Crystal  Space group  Functional  mh [m₀]
Pt3ZrBa4O12  No. 166  ML-r²SCAN  3.12
SrAu2S4O16  No. 15  ML-r²SCAN  10.0
Co5Tl3Cs2S10O40  No. 148  ML-r²SCAN  19.8
Zr3La4O12  No. 1  ML-r²SCAN  8.1
C8H18N2O12Se2V2  P-1  ML-r²SCAN+U  15.9
GaYO3  No. 62  ML-r²SCAN  2.90
SnGeSeS  No. 31  ML-r²SCAN  0.52
Be3Cs2Se4  No. 72  ML-r²SCAN  1.27
AgB3F4  No. 58  ML-r²SCAN+rVV10  1.26
C16H11CdUN2O  No. 2  ML-r²SCAN+rVV10  16.1
CdMgSe2  No. 26  ML-r²SCAN+rVV10  1.16
MgTl2K2Br6  No. 12  ML-r²SCAN+rVV10  1.38
Ga2Sr3O6  No. 4  ML-r²SCAN+rVV10  9.8
PaSe3  No. 11  ML-r²SCAN+rVV10  2.27
HgBiI  No. 12  ML-r²SCAN+rVV10  0.45
CoNiP2S6  No. 5  ML-r²SCAN+rVV10  2.71